Estimated by a model fitted to DFT

With ML-r2SCAN+rVV10, we obtain for cubic Cu$_3$TaS$_4$(100)/rhombohedral NaErS$_2$(10$\bar{1}$4) an interfacial work of separation of 0.84 J/m². With ML-r2SCAN+rVV10, we obtain for I4/mmm ZrAl3(101) on Pm-3m TiTc(100) an interfacial work of separation of 4.65 J/m². Calculations on orthorhombic W$_2$C(010)/cubic HfRu(110) with ML-r2SCAN+rVV10 yield an interfacial work of separation of 4.68 J/m². Calculations on cubic ZnSe(110)/cubic Na$_2$S(110) with ML-r2SCAN+rVV10 yield an interfacial work of separation of 0.47 J/m². Calculations on D022 NbGa$_3$(001)/orthorhombic CaTiO$_3$(100) with ML-r2SCAN+rVV10 (remark: this method failed a lab check: work of separation) yield an interfacial work of separation of 1 J/m². Calculations on A15 Nb$_3$Au(110)/cubic K$_2$Se(110) with ML-r2SCAN+rVV10 (remark: this method failed a lab check: work of separation) yield an interfacial work of separation of 1.22 J/m². With ML-r2SCAN+rVV10, we obtain for In(101) on CaMoO4(112) (scheelite structure) (remark: this method failed a lab check: a work of adhesion's change between two substrates) an interfacial work of separation of 0.42 J/m². Calculations on Ir(111) on a SnO$_2$(100) (rutile structure) substrate with ML-r2SCAN+rVV10 (remark: this method failed a lab check: a work of adhesion's change between two substrates) yield an interfacial work of separation of 1.58 J/m².